Compound, Space group, Method, Estimated least direct gap slope with log volume [eV]
monoclinic AgBi(CO3)2, C2/c, ML-r2SCAN, -0.7